According to ML-r2SCAN+rVV10, C10H10Cl2N2OS (space group P-1, #2) has an electron band mass of 5.9 mₑ.